Estimated by a model fitted to DFT

| formula | method | remark | work of separation [J/m²] |
|---|---|---|---|
| orthorhombic HfSi(001) deposited on tetragonal HgCdTe2(001) [zincblende (100)] | ML-r²SCAN+rVV10 | this method failed a lab check: work of separation | 1.1 |
| cubic V3Sb(110) deposited on chalcopyrite CuAlTe2(110) | ML-r²SCAN+rVV10 | this method failed a lab check: work of separation | 2.95 |
| c-BN(110) deposited on cubic BaF2(110) | ML-r²SCAN+rVV10 | - | 0.8 |